Machine-learning estimates, not calculations

- m-HfO2, nitrogen–tellurium complex (NO–TeO): estimated HSE06 (remark: shallow levels aren't counted) transition level ε(7+/5+) measured from the VBM 0.81 eV
- θ-Al2O3 (C2/m), Se on O's site next to a vacancy of Al: ML-predicted HSE06 (remark: shallow levels aren't counted) transition level ε(1+/0) measured from the VBM 1.94 eV
- cubic BAs (F-43m), aluminum–hafnium complex (AlB–HfB): ML-HSE06 binding energy (positive if bound) for (Al_B-Hf_B)[1+] from Al_B[0] + Hf_B[1+] 0.01 eV
- zinc-blende GaP (F-43m), Se on P's site next to Ta on Ga's site: ML-predicted HSE06 (remark: shallow levels aren't counted) transition level ε(3+/2+) measured from the VBM 0.17 eV
- 2H-MoS2, strontium–manganese complex (Sr_Mo–Mn_i): surrogate HSE06 binding energy (positive if bound) for (Sr_Mo-Mn_i)[1+] from Sr_Mo[1-] + Mn_i[2+] 1.48 eV
- AlN, carbon–molybdenum complex (CN–MoAl): surrogate HSE06 binding energy (positive if bound) for (C_N-Mo_Al)[1+] from C_N[1-] + Mo_Al[2+] 2.27 eV
- Si, iron–lithium complex (Fe_i–Li_i): ML-predicted HSE06 binding energy (positive if bound) for (Fe_i-Li_i)[1+] from Fe_i[0] + Li_i[1+] 0.17 eV
- CdTe, beryllium–nickel complex (Be_i–Ni_i): ML-estimated HSE06 binding energy (positive if bound) for neutral pair from neutral constituents 0.33 eV
- β-Si3N4 (P6_3/m), phosphorus–silicon complex (PN–SiN): ML-HSE06 (remark: shallow levels aren't counted) transition level ε(1+/1-) measured down from the CBM 2.29 eV
- GaN, aluminum–iron complex (Al_Ga–Fe_i): ML-predicted HSE06 binding energy (positive if bound) for Fermi energy at mid-gap 0 eV
- zinc-blende ZnS (F-43m), C on Zn's site next to Nb on Zn's site: ML-estimated HSE06 binding energy (positive if bound) for Fermi energy at the conduction band edge 0.42 eV
- Ge, tellurium–vacancy pair (TeGe–VGe): ML-HSE06 binding energy (positive if bound) for (Te_Ge-Vac_Ge)[2-] from Te_Ge[2+] + Vac_Ge[4-] 2.7 eV